Estimated by a model fitted to DFT

[surrogate r2SCAN+rVV10] hexagonal Ta3AlC2(0001)/hcp Tl(0001) interface: ideal work of separation (W_sep) = 2.39 J/m^2
[surrogate r2SCAN+rVV10] half-Heusler LiAlGe(110)/double perovskite Ca3WO6(001) interface: ideal work of separation (W_sep) = 1.23 J/m^2
[surrogate r2SCAN+rVV10] orthorhombic AgCuS(001)/rhombohedral Ba2NF(01-12) interface: ideal work of separation (W_sep) = 0.96 J/m^2
[surrogate r2SCAN+rVV10] δ-NbN(100)/cubic PbS(111) interface (remark: this method failed a lab check: work of separation): ideal work of separation (W_sep) = 0.6 J/m^2
[surrogate r2SCAN+rVV10] tetragonal CuAl2(101)/hexagonal Cd(0001) interface: ideal work of separation (W_sep) = 1.36 J/m^2
[surrogate r2SCAN+rVV10] R-3m Sr3V2O8(0001) on P-3m1 Ba3MgNb2O9(0001): ideal work of separation (W_sep) = 1.83 J/m^2
[surrogate r2SCAN+rVV10] cubic Fe(110)/rhombohedral CuInO2(01-12) interface (remark: this method failed a lab check: work of separation): ideal work of separation (W_sep) = 2.15 J/m^2
[surrogate r2SCAN+rVV10] orthorhombic LaYO3(001)/cubic ZrO2(110) interface: ideal work of separation (W_sep) = 2.49 J/m^2
[surrogate r2SCAN+rVV10] B27-TiB(101)/hexagonal TiSe(10-10) interface: ideal work of separation (W_sep) = 2.62 J/m^2
[surrogate r2SCAN+rVV10] monoclinic Ta2Se3(10-1)/triclinic HfZrO4(101) [baddeleyite (-101)] interface (remark: this method failed a lab check: work of separation): ideal work of separation (W_sep) = 0.74 J/m^2
[surrogate r2SCAN+rVV10] orthorhombic TiGe2(010)/hexagonal Tc(10-10) interface: ideal work of separation (W_sep) = 3.9 J/m^2
[surrogate r2SCAN+rVV10] C2/m CuAl(11-2) on Fd-3m PrMg2(110): ideal work of separation (W_sep) = 2.73 J/m^2
[surrogate r2SCAN+rVV10] Fm-3m KBr(110) on P21/m PbTi3O7(100): ideal work of separation (W_sep) = 0.46 J/m^2
[surrogate r2SCAN+rVV10] cubic HoTl(111)/hexagonal K3Sb(0001) interface (remark: this method failed a lab check: work of separation): ideal work of separation (W_sep) = 0.77 J/m^2
[surrogate r2SCAN+rVV10] P63/mmc Cd(0001) on Pm-3m NdHg(110): ideal work of separation (W_sep) = 1.52 J/m^2
[surrogate r2SCAN+rVV10] Hf(0001) on NbB(111) (CrB structure) (remark: this method has passed no lab check, and failed one on pairs that react): separation work = 4.71 J/m^2
[surrogate r2SCAN+rVV10] P4/mmm PdHg(110) on Pbam Ru5Si3(010): ideal work of separation (W_sep) = 2.68 J/m^2
[surrogate r2SCAN+rVV10] orthorhombic Nb5B6(010)/cubic HfPdSn(100) interface (remark: this method failed a lab check: work of separation): ideal work of separation (W_sep) = 3.34 J/m^2
[surrogate r2SCAN+rVV10] cubic CdTe(100)/cubic CdF2(111) interface: ideal work of separation (W_sep) = 0.42 J/m^2
[surrogate r2SCAN+rVV10] Pm-3m HoHg(110) on P-3m1 Zr5Te6(11-20): ideal work of separation (W_sep) = 1.73 J/m^2
[surrogate r2SCAN+rVV10] Pm-3m PdCu3(111) on R-3m Pt2Te3(0001): ideal work of separation (W_sep) = 1.5 J/m^2
[surrogate r2SCAN+rVV10] monoclinic Pb2O3(10-2)/orthorhombic PbZrO3(011) interface: ideal work of separation (W_sep) = 1.03 J/m^2
[surrogate r2SCAN+rVV10] tetragonal Cu2CdGeSe4(001)/rhombohedral Al2O3(0001) interface: ideal work of separation (W_sep) = 0.7 J/m^2
[surrogate r2SCAN+rVV10] C15 YRh2(111)/oP10-CrB4(001) interface: ideal work of separation (W_sep) = 3.89 J/m^2